rhenium trioxide-type ReO3(110) covered by Sb(0001) by ML-r2SCAN+rVV10 (remark: this method failed a lab check) => interfacial cleavage energy 0.4 J/m²
fluorite-type CaF2(111) covered by Fe(110) by ML-r2SCAN+rVV10 (remark: this method failed a lab check) => interfacial cleavage energy 0.5 J/m²